Properties predicted by machine learning for real and hypothetical materials (not calculations):

Q: What does ML-r2SCAN give for BaAl2O4 [P-31m]?
A: The intensity of the strongest infrared line is 1205 km/mol.

Q: What does ML-r²SCAN+rVV10 give for Hg2AlSe3I [P2_1]?
A: The Young's modulus is 29.7 GPa.